Rough figures, taken from calculations and perturbed at random.

For a system consisting of interstitial aluminum (Al_i) diffusion in carbon (Fd-3m, no. 227, diamond-cubic, 1+ charge state), the approximate hybrid DFT (HSE06) 3D migration barrier is 0.4 eV.
The entry for Mn migration by the interstitial mechanism in Ga2O3 (C2/m, β-phase, charge +2, unpaired electrons: 5) records the approximate DFT (r2SCAN) barrier to migration in the [0 1 0] direction as 0.03 eV.
Going by approximate hybrid DFT (HSE06), the 3D migration barrier for interstitial copper (Cu_i) diffusion in germanium (Fd-3m, no. 227, diamond-cubic, 1+ charge state) (remark: The lowest form's or the saddle's largest moves, in the smaller cell and then in HSE06, add up to over 0.8 Å, so HSE06's value is less sure) should be about 0.35 eV.
The approximate DFT (r2SCAN) functional places the 3D migration barrier for tantalum-vacancy-assisted migration of tantalum-site titanium in tantalum carbide (Fm-3m, no. 225, rock-salt) (remark: The lowest form has the vacancy as far from the guest as the definition allows, so they may repel, and be kept together only by the definition) at 5.04 eV.
In the case of gallium-vacancy-assisted migration of gallium-site aluminum in gallium(III) oxide (C2/m, no. 12, β-phase, 3- charge state) (remark: r2SCAN's barrier changed by -0.31 eV from the smaller supercell to the larger, so it may not be converged in the cell's size), the barrier to migration in the [0 1 0] direction from approximate DFT (r2SCAN) is 2.51 eV.
If approximate DFT (r2SCAN) is used for interstitial lanthanum (La_i) diffusion in aluminum oxide (C2/m, no. 12, θ-phase, 3+ charge state), the resulting barrier to migration in the [0 1 0] direction is 2.23 eV.
